Crystal & Symmetry & Functional & Elastic modulus c$_{11}$ [GPa] \\
\hline
SrLi$_{5}$Si$_{2}$ & P4/mmm & ML-DFT (r2SCAN) & 65 \\
CaAu$_{2}$Zn$_{2}$Al$_{2}$ & R$\bar{3}$m & ML-DFT (r2SCAN) & 160 \\
Ti$_{4}$Fe$_{6}$SiPd$_{13}$Pt$_{9}$ & P4/mcc & ML-DFT (r2SCAN) & 285 \\
BaGaNi3Pt3W2 & Imma & ML-DFT (r2SCAN) & 258 \\
SrIn$_{7}$ & Fm$\bar{3}$m & ML-DFT (r2SCAN) & 53 \\
VRhGa & P6$_{3}$/mmc & ML-DFT (r2SCAN) & 326 \\
Fe$_{2}$Rh$_{7}$ & P$\bar{6}$2m & ML-DFT (r2SCAN) & 409 \\
SrMg$_{2}$AgGa & I4mm & ML-DFT (r2SCAN) & 61 \\
Nb$_{2}$Ga$_{6}$V & P$\bar{3}$m1 & ML-DFT (r2SCAN) & 226 \\
Ba$_{6}$Os$_{2}$ON$_{6}$ & R$\bar{3}$ & ML-DFT (r2SCAN) & 97 \\
C$_{8}$H$_{22}$Al$_{2}$F$_{2}$N$_{2}$O$_{8}$P$_{2}$ & P$\bar{1}$ & ML-r2SCAN+rVV10 & 38 \\
C$_{30}$H$_{40}$S$_{2}$ & P$\bar{1}$ & ML-r2SCAN+rVV10 & 19 \\
BaZnN & I4mm & ML-DFT (r2SCAN) & 78 \\
YMgPt & P$\bar{6}$2m & ML-DFT (r2SCAN) & 119 \\
HfIrGa$_{2}$ & Cmcm & ML-DFT (r2SCAN) & 251 \\
Ba$_{2}$Au$_{3}$In$_{2}$ & C2/m & ML-DFT (r2SCAN) & 58 \\
Sr$_{2}$ZnAu$_{2}$ & P4/mbm & ML-DFT (r2SCAN) & 62 \\
Zr$_{4}$Co$_{4}$Ge$_{7}$ & I4/mmm & ML-DFT (r2SCAN) & 304 \\
Ca5Y5Zr4Pd6 & Pca21 & ML-DFT (r2SCAN) & 86 \\
LiTlZn$_{2}$O$_{4}$ & Pmn2$_{1}$ & ML-r2SCAN+rVV10 & 164 \\
Sm$_{3}$Mn$_{2}$Al$_{3}$As$_{3}$Pt$_{4}$ & R$\bar{3}$ & ML-DFT (r2SCAN) & 183 \\
Ca$_{2}$Au$_{4}$Hf$_{5}$ & Fmmm & ML-DFT (r2SCAN) & 146 \\
TiAuZn$_{4}$ & P6/mmm & ML-DFT (r2SCAN) & 220 \\
K$_{3}$V$_{2}$Cl$_{9}$ & P6$_{3}$/mmc & ML-r2SCAN+U+rVV10 & 29 \\
BaNi2Bi3 & Cmcm & ML-DFT (r2SCAN) & 83 \\
Nb2RuIr3 & Cmmm & ML-DFT (r2SCAN) & 463 \\
LaZn$_{4}$ & I4/mmm & ML-DFT (r2SCAN) & 128 \\
Ra$_{2}$Zn$_{2}$O$_{2}$SeS & P3m1 & ML-DFT (r2SCAN) & 98 \\
Ni$_{2}$Cu$_{6}$Ga & P$\bar{3}$m1 & ML-DFT (r2SCAN) & 277 \\
LaAu4ZnMg2 & R-3m & ML-DFT (r2SCAN) & 140 \\
C$_{4}$H$_{10}$CdI$_{4}$F$_{6}$N$_{2}$ & C2/c & ML-r2SCAN+rVV10 & 24 \\
ScAl$_{2}$Si$_{2}$ & Cmcm & ML-DFT (r2SCAN) & 177 \\